Predictions of a model fitted to DFT for possibly hypothetical materials

ML-r2SCAN+rVV10 predicts that amorphous (La₂O₃)₀.₄₃₂(SiO₂)₀.₄(P₂O₅)₀.₁₆₈ (remark: a learned potential made the glass) has an energy of formation ΔEf of -3.35 eV/atom.
ML-r2SCAN+rVV10 with HSE06 band edges gives Pb(111) on In2O3(01−12) (corundum structure) an Ec − EF at the interface of -0.23 eV.
ML-r2SCAN+rVV10 with HSE06 band edges predicts that Fm-3m Na2S(110) on Fm-3m Tl2PtCl6(111) has an Ev(Na₂S) - Ev(Tl₂PtCl₆) of 1.29 eV.
ML-r2SCAN+rVV10 with HSE06 band edges gives Li vacancy in Li4S3Se (P63/mmc) (remark: further charges may be stable) an ε(0/-) − Ev of 0.63 eV.
ML-r2SCAN+D3 predicts that amorphous Ge₂₀As₁₃S₆₇ (at.%) (remark: a learned potential made the glass) has an estimated energy gap excluding band tails of 2.40 eV.
ML-r2SCAN with HSE06 band edges predicts that Eu_{Ag} in Ag₃NSeO₃ (R3c) (remark: further charges may be stable) has an ε(+/0) − Ev of 1.76 eV.
ML-HSE06 hybrid DFT predicts that a (001)-oriented SrSe₃ surface (P-42₁m) (from the bulk band edges) has a valence band maximum below the vacuum level of 6.55 eV.
ML-r2SCAN meta-GGA gives the NiAs/CdTe(110) contact an interfacial energy per unit area (γ_int) of 0.87 J/m^2.
ML-r2SCAN meta-GGA predicts that Ti3Si on amorphous ZrO2 (remark: a learned potential made the glass; this method failed a lab check) has a Φm,eff of 3.78 eV.
ML-r2SCAN meta-GGA gives Be3Tl on amorphous ZrO2 (remark: a learned potential made the glass) an unrelaxed work of separation of 2.53 J/m^2.
ML-r2SCAN meta-GGA predicts that the PdCu₃/InP(001) contact has an interfacial energy per unit area (γ_int) of 0.52 J/m^2.
ML-r2SCAN+rVV10 gives Cr₃Te₃AsS₃ (P2) (remark: without LO-TO splitting) a highest-frequency Γ mode without LO–TO splitting of 354 cm⁻¹.
ML-r2SCAN with HSE06 band edges predicts that the AuAl₂/Si(001) contact (remark: this method failed a lab check) has an Ec − EF at the interface of 0.68 eV.
ML-r2SCAN+rVV10 gives amorphous W₅₁B₄₉ (at.%, mass density 2.539 g cm⁻³) (remark: a learned potential made the glass) an energy of formation ΔEf of 0.14 eV/atom.
ML-r2SCAN+rVV10 predicts that Tl4TiLa3S8 (R-3m) has an average electron effective mass of 3.3 m_e.
ML-r2SCAN+rVV10 gives Cr₃In₉GaBi₃S₂₄ (Pc) (remark: without LO-TO splitting) a highest-frequency Γ mode without LO–TO splitting of 384 cm⁻¹.